Surrogate-model predictions

surrogate r2SCAN+rVV10 run on tetragonal TiSb₂(101) grown on tetragonal Ca₄As₂O(001) (remark: this method failed a lab check: work of separation) finished: work of separation = 0.89 J/m²
surrogate r2SCAN+rVV10 run on cubic HfN(100) grown on cubic Co₂MnGa(110) finished: work of separation = 3.06 J/m²
surrogate r2SCAN+rVV10 run on orthorhombic BaCl₂(100) grown on cubic GaN(100) finished: work of separation = 1.6 J/m²
surrogate r2SCAN+rVV10 run on Pa-3 PdAs2(111) on I4/mmm Th2N2Te(102) (remark: this method failed a lab check: work of separation) finished: work of separation = 1.26 J/m²
surrogate r2SCAN+rVV10 run on I4/mmm TaNi2(112) on Pm-3m TmAu(100) finished: work of separation = 3.57 J/m²
surrogate r2SCAN+rVV10 run on tetragonal TiH₂(101) grown on tetragonal W₅Si₃(101) finished: work of separation = 2.99 J/m²
surrogate r2SCAN+rVV10 run on F-43m GaN(110) on R-3m TlSbTe2(10-14) finished: work of separation = 1.05 J/m²
surrogate r2SCAN+rVV10 run on Cd(0001) bonded to Nb₂C(011̄1) (anti-CdI2 structure) (remark: this method has passed no lab check, and failed one on pairs that react) finished: work of separation = 2.08 J/m²
surrogate r2SCAN+rVV10 run on cubic Al(111) grown on hexagonal Lu(101̄1) finished: work of separation = 2.64 J/m²
surrogate r2SCAN+rVV10 run on RuAl(110) bonded to LaPO₄(010) (monazite structure) (remark: this method failed a lab check: a work of adhesion's change between two substrates) finished: work of separation = 0.71 J/m²
surrogate r2SCAN+rVV10 run on tetragonal TiAl₃(001) grown on monoclinic GdTaO₄(001) (remark: this method failed a lab check: work of separation) finished: work of separation = 1.87 J/m²
surrogate r2SCAN+rVV10 run on hexagonal NbGe₂(0001) grown on cubic Ta(110) finished: work of separation = 4.43 J/m²
surrogate r2SCAN+rVV10 run on hexagonal Ru(101̄1) grown on rhombohedral Cr₂O₃(011̄2) (remark: this method failed a lab check: work of separation) finished: work of separation = 2.23 J/m²
surrogate r2SCAN+rVV10 run on P41212 TeO2(110) on R-3m CdCl2(0001) finished: work of separation = 0.2 J/m²
surrogate r2SCAN+rVV10 run on trigonal HfTe₂(0001) grown on cubic Na(110) finished: work of separation = 0.86 J/m²
surrogate r2SCAN+rVV10 run on cubic ScF₃(110) grown on orthorhombic Ag₂SO₄(011) finished: work of separation = 0.99 J/m²
surrogate r2SCAN+rVV10 run on hexagonal BN(0001) grown on trigonal Cs₂PtC₂(101̄0) finished: work of separation = 0.24 J/m²
surrogate r2SCAN+rVV10 run on cubic Ta(110) grown on trigonal Hf₂N₂S(0001) (remark: this method failed a lab check: work of separation) finished: work of separation = 3.25 J/m²
surrogate r2SCAN+rVV10 run on hexagonal TaSi₂(101̄0) grown on hexagonal Pt₂Si₃(0001) finished: work of separation = 3.21 J/m²
surrogate r2SCAN+rVV10 run on tetragonal Zr₃Te(110) grown on tetragonal ScVO₄(101) (remark: this method failed a lab check: work of separation) finished: work of separation = 2.88 J/m²
surrogate r2SCAN+rVV10 run on tetragonal V₃B₂(201) grown on cubic MgAl₂O₄(110) (remark: this method failed a lab check: work of separation) finished: work of separation = 2.29 J/m²
surrogate r2SCAN+rVV10 run on cubic Al(111) grown on orthorhombic TaNi₃(100) finished: work of separation = 3.88 J/m²
surrogate r2SCAN+rVV10 run on Ibam V6Si5(011) on Cmcm YSi(010) finished: work of separation = 2.51 J/m²
surrogate r2SCAN+rVV10 run on P2/c YTaO4(010) on Pmn21 Ag3PSe4(010) finished: work of separation = 0.46 J/m²
surrogate r2SCAN+rVV10 run on Pm-3m CoAl(110) on R-3m Sr2NI(10-14) (remark: this method failed a lab check: work of separation) finished: work of separation = 0.73 J/m²
surrogate r2SCAN+rVV10 run on cubic YAg(110) grown on tetragonal TiAl₃(101) finished: work of separation = 2.73 J/m²
surrogate r2SCAN+rVV10 run on orthorhombic IrGe(001) grown on hexagonal MoC(101̄0) finished: work of separation = 3.2 J/m²
surrogate r2SCAN+rVV10 run on cubic V(100) grown on tetragonal Pt₂Si(101) finished: work of separation = 3.88 J/m²
surrogate r2SCAN+rVV10 run on Pm-3m Ni3Ge(110) on P4/mmm FeNi(101) finished: work of separation = 4.26 J/m²
surrogate r2SCAN+rVV10 run on Fm-3m AcH2(111) on Imm2 Cu2SnTe3(101) finished: work of separation = 1.43 J/m²
surrogate r2SCAN+rVV10 run on Cu₃Au(111) bonded to SrO(110) (rock salt structure) (remark: this method failed a lab check: a work of adhesion's change between two substrates) finished: work of separation = 1.25 J/m²
surrogate r2SCAN+rVV10 run on cubic InP(100) grown on cubic Ag₃PO₄(100) finished: work of separation = 1.48 J/m²